Surrogate-model predictions.

1. non-crystalline Sn<sub>23.6</sub>In<sub>9.7</sub>Zn<sub>2.5</sub>O<sub>64.2</sub>: ML-r2SCAN (remark: a learned potential made the glass) static dielectric constant 15
2. ordered Ba<sub>0.5</sub>Ca<sub>1.5</sub>Nb<sub>2</sub>O<sub>7</sub> in P-1: ML-r2SCAN formation energy -3.2 eV/atom
3. amorphous iron-boron-phosphorus (74 at.% Fe, 17 at.% B and 9 at.% P): ML-r2SCAN (remark: a learned potential made the glass) formation energy 0.0 eV/atom
4. (010) HgMg<sub>2</sub>S<sub>3</sub> surface in Cc: ML-r²SCAN+rVV10 ionization energy 6.5 eV
5. Ta3C2 in R-3m, C and Ta on each other's sites, charge: 0: ML-r2SCAN energy to exchange two nearby atoms 13.7 eV
6. non-crystalline gallium-arsenic-tellurium (8 at.% Ga, 31 at.% As and 61 at.% Te): ML-r²SCAN+rVV10 (remark: a learned potential made the glass) formation energy 0.0 eV/atom
7. TiY<sub>2</sub>Li<sub>3</sub>S<sub>6</sub> in C2/m: ML-r²SCAN+rVV10 bulk modulus 58 GPa
8. Co16Si15As in P1: ML-r2SCAN shear modulus 123 GPa
9. amorphous SiO<sub>2</sub>/HfO<sub>2</sub> with a mixed-oxide dipole layer (50% Mo, 50% Tm): ML-r2SCAN (remark: a learned potential made the glass; this method failed a lab check; the HfO2 is largely crystalline) threshold shift -0.13 V
10. TaN(11-20) [P-62m]/K<sub>2</sub>Te(111) contact: ML-r²SCAN+rVV10 with HSE06 band edges (remark: this method failed a lab check) electron barrier 2.4 eV
11. W<sub>3</sub>VC<sub>4</sub> in P6<sub>3</sub>/mmc: ML-PBEsol bulk modulus 367 GPa
12. TiAlGe<sub>4</sub>Mo<sub>5</sub>W<sub>5</sub> in Amm2, paired W-on-Ge and Ge-on-W antisites, charge: 0: ML-r2SCAN energy to exchange two nearby atoms 1.1 eV